ML-r²SCAN+D3 gives amorphous Ge26Sb22As6Se46 (remark: a learned potential made the glass) an energy of formation of -0.09 eV atom⁻¹.
ML-r2SCAN gives non-crystalline Si₀.₃₉Mg₀.₃₄Ta₀.₂₇OxNy (N/(N+O) = 0.3) (remark: a learned potential made the glass) an energy of formation of -2.32 eV atom⁻¹.
ML-r²SCAN+D3 predicts that amorphous Ga16Sb17Se67 (remark: a learned potential made the glass) has an energy of formation of -0.28 eV atom⁻¹.
ML-r²SCAN+D3 predicts that non-crystalline Ge₁₄Se₈₆ (remark: a learned potential made the glass) has an energy of formation of -0.03 eV atom⁻¹.
ML-r²SCAN+D3 gives amorphous Ge42Ga9Si2S47 (remark: a learned potential made the glass) an energy of formation of -0.23 eV atom⁻¹.
ML-r2SCAN predicts that non-crystalline Si₀.₈₂Ta₀.₁₈OxNy (N/(N+O) = 0.09) (remark: a learned potential made the glass) has an energy of formation of -2.70 eV atom⁻¹.
ML-r²SCAN+D3 gives non-crystalline As₅₈Ga₈S₃₀Se₄ (remark: a learned potential made the glass) an energy of formation of -0.08 eV atom⁻¹.
ML-r²SCAN+D3 gives non-crystalline Ga₂₈Se₅₀Te₂₂ (remark: a learned potential made the glass) an energy of formation of -0.34 eV atom⁻¹.
ML-r2SCAN gives amorphous Sb45Ti40Ta15 oxide (remark: a learned potential made the glass) an energy of formation of -2.35 eV atom⁻¹.
ML-r²SCAN+D3 predicts that non-crystalline As₃₆Ge₁₂S₄₅Se₇ (remark: a learned potential made the glass) has an energy of formation of -0.10 eV atom⁻¹.
ML-r²SCAN+D3 predicts that amorphous Ge28Sb9Y9Se28S26 (remark: a learned potential made the glass) has an energy of formation of -0.38 eV atom⁻¹.
ML-r²SCAN+D3 predicts that non-crystalline Ge₂₄Te₇₆ (remark: a learned potential made the glass) has an energy of formation of 0.08 eV atom⁻¹.
ML-r²SCAN+D3 gives non-crystalline As₄₁Ge₂₃Se₄Te₃₂ (remark: a learned potential made the glass) an energy of formation of 0.08 eV atom⁻¹.
ML-r²SCAN+D3 predicts that non-crystalline As₃₁Se₁₇Si₁₃Te₃₉ (remark: a learned potential made the glass) has an energy of formation of 0.01 eV atom⁻¹.
ML-r2SCAN gives amorphous As77Ti23 oxynitride with 9% N (remark: a learned potential made the glass) an energy of formation of -1.97 eV atom⁻¹.
ML-r2SCAN predicts that amorphous As53Mg47 oxide (remark: a learned potential made the glass) has an energy of formation of -2.37 eV atom⁻¹.
ML-r2SCAN gives non-crystalline Si₀.₈₂Y₀.₁₁Ti₀.₀₇OxNy (N/(N+O) = 0.17) (remark: a learned potential made the glass) an energy of formation of -2.65 eV atom⁻¹.
ML-r2SCAN predicts that non-crystalline Si₀.₉₂Sc₀.₀₈OxNy (N/(N+O) = 0.23) (remark: a learned potential made the glass) has an energy of formation of -2.45 eV atom⁻¹.
ML-r2SCAN gives amorphous Al46Si35Ta12La7 oxynitride with 20% N (remark: a learned potential made the glass) an energy of formation of -2.65 eV atom⁻¹.
ML-r²SCAN+D3 gives non-crystalline As₂₉Ge₈S₆Te₅₇ (remark: a learned potential made the glass) an energy of formation of 0.08 eV atom⁻¹.
ML-r2SCAN predicts that non-crystalline Y₀.₅₇Sc₀.₂₂Al₀.₂₁O₁.₅ (remark: a learned potential made the glass) has an energy of formation of -3.47 eV atom⁻¹.
ML-r2SCAN gives non-crystalline Si₀.₄₇Y₀.₃₃Al₀.₂O₁.₇₃₅ (remark: a learned potential made the glass) an energy of formation of -3.26 eV atom⁻¹.
ML-r²SCAN+D3 predicts that non-crystalline Se₇Si₁₀Te₈₃ (remark: a learned potential made the glass) has an energy of formation of 0.06 eV atom⁻¹.
ML-r²SCAN+D3 gives non-crystalline As₅₇Ge₇Se₃₆ (remark: a learned potential made the glass) an energy of formation of 0.02 eV atom⁻¹.